These calculated values have been blurred a little, so none is exact.

The binding energy (positive means attraction) for neutral defects that approximate HSE06 assigns to a Ga–Y defect pair (Ga_Zr–Y_Zr) in monoclinic zirconium oxide (remark: the host may rearrange around Ga_Zr–Y_Zr(0)) is about 1.6 eV.
Applied to a Si–H defect pair (Si_As–H_i) in GaAs (gallium monoarsenide), approximate HSE06 gives the binding energy (positive means attraction) for neutral defects as about 2.42 eV.
According to approximate HSE06, the binding energy (positive means attraction) for neutral defects for a Sr–Ti defect pair (Sr_Hf–Ti_Hf) in ferroelectric orthorhombic hafnium dioxide (remark: the host may rearrange around Sr_Hf–Ti_Hf(0)) equals 0.88 eV.
Method: approximate HSE06; property: binding energy (positive means attraction) for neutral defects; structure: a C–Cl defect pair (C_Si–Cl_C) in 4H-carborundum (No. 186) (remark: C_Si–Cl_C can rearrange into a lower defect); value: about 2.73 eV.
[approximate HSE06] The binding energy (positive means attraction) for neutral defects for a Nb–O defect pair (Nb_W–O_Se) in 2H-tungsten(IV) selenide is -0.10 eV.
Based on approximate HSE06, the binding energy (positive means attraction) for neutral defects for a F–Ga defect pair (F_O–Ga_Hf) in monoclinic HfZrO4 (hafnium zirconate) (No. 7, an ordered alloy) is estimated at 5.36 eV.
